Learned estimates of DFT results for materials that may not exist (not calculations)

Na4Mg2O [P4/nmm] by ML-DFT (PBEsol) -> electrical resistivity at 300 K 7.4 μΩ cm
Tc2CoIr [Cmcm] by ML-r2SCAN meta-GGA -> bulk modulus K 310 GPa
a-Si0.49Y0.29Al0.17B0.05O1.745 by ML-r2SCAN with HSE06's shift (remark: a learned potential made the glass; this method failed a lab check) -> predicted band gap energy by the Tauc method 6.48 eV
KW3Ba3 [Pnma] by ML-r2SCAN+rVV10 -> bulk modulus K 17.6 GPa
a-Al0.6Ti0.31Hf0.09O1.7 by ML-r2SCAN+rVV10 (remark: a learned potential made the glass) -> mass per unit volume 4.17 g/cm³
CaCd2NiS4 [P-1], absolute temperature 300 K by ML-r2SCAN meta-GGA -> isotopically pure lattice thermal conductivity 1.66 W m⁻¹ K⁻¹
cubic ScF3, H(i) center by ML-HSE06 hybrid DFT (remark: further charges may be stable) -> transition level ε(0/1-) measured from the VBM 6.87 eV
beryllium in titanium at 550 K by ML-r2SCAN meta-GGA -> GB segregation free energy -0.39 eV
Ta2CoIn3(02-21) surface [R-3m] by ML-r2SCAN meta-GGA -> surface energy 1.21 J/m²
Ga2GeO5 [Cmc21], Ga/Ge site exchange, charge: 0 by ML-r2SCAN meta-GGA -> formation energy of a pair of neighbouring anti-site defects 0.39 eV
Pt [Fm-3m], dilute Zr solute by ML-r2SCAN meta-GGA -> enthalpy of dissolution of the solute from its elemental form -4.37 eV
Cd/In2AsP(001) Schottky junction by ML-r2SCAN meta-GGA -> interfacial energy per unit area (γ_int) 0.49 J/m²
AuCu on CdS(10-10) by ML-r2SCAN with HSE06 band edges (remark: this method failed a lab check) -> φ_Bn 0.45 eV
TiRhSi(100) surface [Pnma] by ML-r2SCAN meta-GGA -> surface energy 2.38 J/m²
GaPSb (75% Sb)/ZnTe interface on InP(110) by ML-HSE06 + SOC (remark: this method failed a lab check) -> valence band lineup (GaP0.25Sb0.75 measured from ZnTe) 0.51 eV
HfIr3/O-terminated diamond(110) Schottky junction by ML-r2SCAN with HSE06 band edges (remark: this method failed a lab check) -> φ_Bn 3.61 eV
LaGa2(0001)/InVO4(010) by ML-r2SCAN+rVV10 (remark: this method failed a lab check) -> W_sep 3.04 J/m²
Ti8OPt3 [P4/mmm] by ML-r2SCAN meta-GGA -> shear modulus 81 GPa
Hf2Se3 [C2/c], neutral V(Hf) center, Hf-rich conditions by ML-r2SCAN+rVV10 -> defect formation energy 0.57 eV
Ca3BrCl5 [C2/m] by ML-r2SCAN+rVV10 -> predicted E_g 5.56 eV
Ca(111) on CaMoO4(001) (scheelite structure) by ML-r2SCAN+rVV10 (remark: this method failed a lab check) -> W_sep 1.72 J/m²
CdSn8Hg7F32 [Cmcm] by ML-r2SCAN+U (remark: without LO-TO splitting) -> highest-frequency Γ mode without LO–TO splitting 488 cm^-1
β-Al1.25In0.25Ga0.5O3/β-(Al0.375Ga0.625)2O3 interface on β-AlGaO3(−201) by an ML model of a dielectric-dependent hybrid + SOC (remark: this method failed a lab check) -> valence band lineup (β-Al1.25In0.25Ga0.5O3 measured from β-Al0.75Ga1.25O3) 0.08 eV
La2AgSi3(100) surface [Fmmm] by ML-r2SCAN+rVV10 -> surface energy 1.45 J/m²